Source of all values: a machine-learned model estimating the named method's output, not calculations or measurements. Some random noise has been added.

With surrogate HSE06, the association energy (energy released on pairing, with all species neutral) for the Ti_i defect next to an interstitial Mn atom in SiC (P63mc) is 1.7 eV.
Estimated sequential binding energy (energy with which the preformed neutral cluster holds one further neutral interstitial) for an interstitial Pd atom bound to a dopant-vacancy complex of composition SeV in germanium (surrogate HSE06): 3.1 eV.
As for the interface between Au(001) and antifluorite-type Li2O(110) containing 0.40 ML of Cl (remark: this method failed a lab check: a work of adhesion's change between two substrates), the relaxed separation work with surrogate r2SCAN+rVV10 comes out at 0.84 J/m2.
At the surrogate HSE06 level, the binding energy (energy released when two neutral defects form a neutral pair) for one Ta atom in an interstitial position paired with an extra W atom between lattice sites at nearest-neighbour distance in germanium is 1.6 eV.
Surrogate r2SCAN predicts the segregation energy (negative when the best interface site is more stable than a site inside the semiconductor) for an interface between RhSi and Ge(001) containing a single Ga atom replacing Ge (remark: an idealized interface) to be -0.3 eV.
Q: What is the surrogate HSE06 binding energy (separated minus paired, all defects neutral) for a pair of adjacent defects in HfO2 (P21/c) comprising Te on the O sublattice and Si occupying one O site? A: 0.9 eV.
Our surrogate r2SCAN estimate of the interface segregation energy (lowest-energy interface site minus semiconductor bulk site) for an extra vanadium atom between lattice sites placed at the ScSi-on-Si(111) interface (remark: an idealized interface) is -1.6 eV.
Property: relaxed adhesion energy (work per area to split the interface, minimized over which surface keeps the impurity); system: Tl(0001) bonded to sinoite-type Si2N2O(110) with 2.0 F atoms per square nanometre in between (remark: this method failed its lab check); surrogate r2SCAN+rVV10 value: 1.1 J/m2.
Q: What is the surrogate HSE06 neutral complex binding energy for the nearest-neighbour pair of Sn on the Si sublattice and one Pt atom in an interstitial position in Si (Fd-3m)? A: 0.30 eV.
